Estimated by a model fitted to DFT

| crystal | functional | remark | work of separation [J/m²] |
|---|---|---|---|
| P4/mbm V3B2(100)/F-43m ZnTe(110) | ML-estimated r2SCAN+rVV10 | this method failed a lab check: work of separation | 2 |
| I4/mmm WSi2(001) on I-43d Cu15Si4(100) | ML-estimated r2SCAN+rVV10 | - | 2.9 |
| P6/mmm LaZn5(11-21)/Pm-3n Mo3Ga(110) | ML-estimated r2SCAN+rVV10 | - | 3.5 |
| Pnma FeB(210) on Pm-3m LaZn(100) | ML-estimated r2SCAN+rVV10 | - | 2.7 |